| Crystal | Symmetry | Theory | Electron-phonon resistivity at 300 K [μΩ-cm] |
|---|---|---|---|
| Sr3AcMn2Sn8Pt6 | I4mm | ML-PBEsol | 43 |
| TeAsPPdPt6 | P4/nmm | ML-PBEsol + SOC | 32 |
| IrW7Se16 | Immm | ML-r2SCAN | 91 |
| YAuIn2 | Cmcm | ML-PBEsol + SOC | 32 |
| Ca2Y2Pt3 | R-3m | ML-r2SCAN | 18 |
| BaRhGe2 | Cmcm | ML-r2SCAN | 42 |
| YHfB3Sb | P-6m2 | ML-r2SCAN | 18 |
| La4MgGa | Pm | ML-r2SCAN | 214 |